Machine-learning estimates for possibly hypothetical materials.

With ML-r2SCAN, we obtain for CsGa3Al2 (C2/m) a shear modulus of 23.9 GPa. With ML-r2SCAN+rVV10, we obtain for Sn5Sb2Mo6O26 (P2/m) a shear modulus of 31.2 GPa. Calculations on tin incorporated on the gadolinium sublattice in Gd2O3 (gadolinium oxide) (R-3c) with ML-r2SCAN with HSE06 band edges (remark: further charges may be stable) yield a transition level above valence band (+1/0) of 3.87 eV. Calculations on Au2Ir2Cu3Ca4 (3 1 -3) (C2/m) with ML-r2SCAN yield a work function of 3.39 eV.